Rough figures, taken from calculations and perturbed at random.

Entry for Se_As at the In0.25Ga0.75As/GaAs(001) interface (impurity sheet density 1.56×10¹⁴ cm⁻²): approximate HSE06 hybrid DFT segregation energy (from the interior of In0.25Ga0.75As) = 0.0 eV.
We consider Zn substituting for Ge or Si at the Si0.5Ge0.5/Si(001) heterointerface (impurity sheet density 1.69×10¹⁴ cm⁻²) (remark: the alloy is an ordered stand-in), for which the approximate r2SCAN meta-GGA segregation energy (from the interior of Si) is about -0.4 eV.
Q: What is the approximate HSE06 hybrid DFT segregation energy (from the interior of In0.25Ga0.75N) for B incorporated on Ga or In sites at the In0.25Ga0.75N/GaN(0001) heterojunction interface (impurity sheet density 2.85×10¹⁴ cm⁻²)? A: -0.1 eV.
The approximate r2SCAN meta-GGA segregation energy (from the interior of Si0.75Ge0.25) for Sb substituting for Ge or Si at the Si0.75Ge0.25/Si(001) heterointerface (impurity sheet density 1.69×10¹⁴ cm⁻²) (remark: the alloy is an ordered stand-in) is 0.04 eV.
Applied to Se_P at the In0.5Al0.5P/In0.5Ga0.5P(001) interface (impurity sheet density 1.55×10¹⁴ cm⁻²), approximate r2SCAN meta-GGA gives the segregation energy (from the interior of In0.5Ga0.5P) as about 0.03 eV.
Turning to S incorporated on As or P sites at the In0.5Ga0.5As/InP(001) heterojunction interface (impurity sheet density 1.43×10¹⁴ cm⁻²), the approximate HSE06 hybrid DFT segregation energy (from the interior of InP) amounts to about 0.01 eV.
Evaluating the segregation energy (from the interior of GaN) for Mn incorporated on Ga or In sites at the In0.25Ga0.75N/GaN(0001) heterojunction interface (impurity sheet density 2.85×10¹⁴ cm⁻²) (remark: a nearly equal site gives another shift) with approximate r2SCAN meta-GGA gives -0.21 eV.
The approximate HSE06 hybrid DFT segregation energy (from the interior of Si0.75Ge0.25) for the Si/Si0.75Ge0.25(001) heterostructure with In replacing an interfacial Ge or Si atom (impurity sheet density 1.66×10¹⁴ cm⁻²) (remark: the alloy is an ordered stand-in) is -0.08 eV.
For the Si/Si0.75Ge0.25(001) heterostructure with Sb replacing an interfacial Ge or Si atom (impurity sheet density 0.83×10¹⁴ cm⁻²) (remark: the alloy is an ordered stand-in), the approximate r2SCAN meta-GGA segregation energy (from the interior of Si) is about 0.06 eV.
The approximate HSE06 hybrid DFT prediction for the segregation energy (from the interior of GaAs) of Sc incorporated on Al or Ga sites at the AlAs/GaAs(001) heterojunction interface (impurity sheet density 1.56×10¹⁴ cm⁻²) is about -0.16 eV.
Approximate HSE06 hybrid DFT puts the segregation energy (from the interior of In0.5Al0.5P) for F as an interstitial at the interface of In0.5Al0.5P on In0.5Ga0.5P(001) (1.55×10¹⁴ per cm²) at about 0.00 eV.
Within the approximate r2SCAN meta-GGA approximation, the segregation energy (from the interior of Al0.25Ga0.75N) for the fluorine interstitial at the interface between Al0.25Ga0.75N and the GaN(0001) substrate (impurity sheet density 0.95×10¹⁴ cm⁻²) takes the value -0.03 eV.
With approximate r2SCAN meta-GGA, the segregation energy (from the interior of GaAs) for interstitial sodium at the interface of GaAs grown on (001)-oriented germanium (impurity sheet density 0.78×10¹⁴ cm⁻²) is about -0.18 eV.
What does approximate r2SCAN meta-GGA give for the segregation energy (from the interior of Al0.25Ga0.75N) of Se in place of N at the interface of Al0.25Ga0.75N on GaN(0001) (2.85×10¹⁴ per cm²)? -0.2 eV.
For Sb in place of N at the interface of Al0.25Ga0.75N on GaN(0001) (2.85×10¹⁴ per cm²), the segregation energy (from the interior of GaN) at the approximate HSE06 hybrid DFT level of theory is -0.01 eV.
